Neural-network predictions (not calculations)

Within ML-HSE06, Ge vacancy in Ca3Ge2P2C2 (P21/c) (remark: further charges may be stable) is found to have a (+/0) level relative to the valence band maximum of 0.58 eV.
Ni on Mo's site in Bi2Mo3O12 (P21/c) was studied in ML-r2SCAN with HSE06 band edges (remark: further charges may be stable), where its (+/0) level relative to the valence band maximum equals 0.98 eV.